compound & symmetry & system & theory & remark & result \\
\hline
BiTaIrO6 & P312 & temperature: 300 & ML-r2SCAN & - & mean κ_lat at room temperature with no phonon–isotope scattering (r2SCAN phonon BTE) 2.63 W/(m K) \\
Sr6CuSb2 & P-62m & - & ML-PBEsol & - & estimated band gap 0.00 eV \\
LiSrCoH6 & P-4m2 & - & ML-r2SCAN+U & without LO-TO splitting & highest Γ-point phonon frequency 1907 1/cm \\
Ge0.4375Si0.5625/Ge0.53125Si0.46875 heterojunction grown on Si0.75Ge0.25(001) & - & - & ML-HSE06 with spin–orbit coupling & this method failed a lab check & valence band offset (Si0.5625Ge0.4375 relative to Si0.46875Ge0.53125) -0.10 eV \\
Sc/AlN(0001) interface & - & - & ML-r2SCAN & - & interface energy E_int -0.86 J/m2 \\
GaRhO3 & P3 & - & ML-r2SCAN & - & electronic dielectric permittivity ε_el (r2SCAN meta-GGA) 7.28 \\
Y8Sc18VN27 (11-2) & C2/m & from the bulk band edges & ML-r2SCAN & - & IP 3.06 eV \\
CoScZrO5 & P4mm & - & ML-r2SCAN+U & - & estimated band gap 1.40 eV \\
amorphous germanium-antimony-selenium-sulfur (13 at.% Ge, 37 at.% Sb, 38 at.% Se and 12 at.% S) & - & - & ML-r2SCAN+D3 & a learned potential made the glass & form. energy -0.13 eV per atom \\
R-3m Ba2PCl(10-14) on Pnma GeS(100) & - & - & ML-r2SCAN+rVV10 with HSE06 band edges & - & valence band offset (Ba2PCl relative to GeS) 0.08 eV \\
CaGe2O5(010) (P-1) on Mo2N(001) (I4_1/amd) & - & - & ML-r2SCAN+rVV10 & this method failed a lab check & interfacial work of separation 1.82 J/m2 \\
C12H8N4S4Zn & C2/c & - & ML-r2SCAN+rVV10 & - & conduction-band effective mass 6.0 m_0 \\
a-As2Se3 & - & - & ML-r2SCAN+D3 & a learned potential made the glass & form. energy -0.02 eV per atom \\
Mo3P/ZnS(110) interface & - & - & ML-r2SCAN with HSE06 band edges & this method failed a lab check & Schottky barrier Φ_n 1.39 eV \\
interface between Pt3Sn(111) and fluorite-structured SrF2(111) & - & - & ML-r2SCAN+rVV10 with HSE06 band edges & - & Schottky barrier Φ_n 4.11 eV \\
Te(10-10) (P3_121)/TiNiSn(110) (F-43m) interface & - & - & ML-r2SCAN+rVV10 with HSE06 band edges & - & valence band offset (Te relative to TiNiSn) 0.39 eV \\
BeTe & F-43m & lithium-on-beryllium substitution & ML-DD-RSH-CAM & further charges may be stable & (0/-) CTL above the VBM 0.13 eV \\
Y3InO6 (100) & Cmc2_1 & - & an ML model of the study of adsorption in HSE06+D4 (starting from r2SCAN's structures) & - & E_ads of OH (HSE06+D4) 0.39 eV \\
Mg2B5 (110) & C2/m & - & ML-RPBE & - & energy of hydrogen adsorption with the revised Perdew–Burke–Ernzerhof (RPBE) functional -0.70 eV \\
YBi2O4Cl & P4/mmm & - & ML-HSE06 & - & ε_∞ 4.84 \\
MnSn2WO8 & Cmmm & - & ML-HSE06 & - & ε_∞ 4.68 \\
SrAgAsO4 & Cmcm & La on Sr's site & ML-r2SCAN with HSE06 band edges & further charges may be stable & (+/0) CTL above the VBM 3.13 eV \\
a-Si14.8Y13Sc9.3O63 & - & - & ML-HSE06 & a learned potential made the glass & estimated E_g (with band tails) 5.61 eV \\
BiAlO3(11-20) (R3c) on AuSn4(001) (Ccce) & - & - & ML-r2SCAN+rVV10 & this method failed a lab check & interfacial work of separation 0.91 J/m2 \\
Ca2MnRuO6 & R3m & - & ML-r2SCAN+U & - & heat of formation -2.32 eV per atom \\
crystalline W3YC4 deposited on amorphous HfO2, with 4.5 interfacial O atoms per nm² & - & - & ML-r2SCAN & a learned potential made the glass; this method failed a lab check & effective metal work function 3.91 eV \\
Zn4TeS3 & R3m & Zn migration by the vacancy mechanism, charge: 2, path: the easiest & ML-r2SCAN+rVV10 on a learned potential's paths & - & E_m 1.04 eV \\
Be5Ni3Ir2Pd3Pt5 & Pm & - & ML-r2SCAN & - & heat of formation -0.40 eV per atom \\
PtSbPS4 & P2_1/m & - & ML-r2SCAN+rVV10 & - & mean κ_lat at room temperature with no phonon–isotope scattering (r2SCAN phonon BTE) 3.14 W/(m K) \\
ZrSnO4 & I41/amd & Y on Zr's site & ML-HSE06 & further charges may be stable & (+/0) CTL above the VBM 0.45 eV \\
TiZnPbO4 & C2 & - & ML-r2SCAN+rVV10 & - & mean κ_lat at room temperature with no phonon–isotope scattering (r2SCAN phonon BTE) 1.74 W/(m K) \\
TiGeHfGa & F-43m & (111) surface & ML-RPBE & - & energy of chlorine adsorption with the revised Perdew–Burke–Ernzerhof (RPBE) functional -1.64 eV \\